Values estimated by a neural network for materials that may not exist (not simulated directly)

Calculations on GaLa2Te in Cmcm, no. 63 with ML-HSE06 yield an estimated band gap of 0.00 eV.

Calculations on CdS(110) (F-43m) on YPtSb(110) (F-43m), fit 3 with ML-r2SCAN+rVV10 (remark: this method failed a lab check) yield an ideal work of separation of 1.23 J/m^2.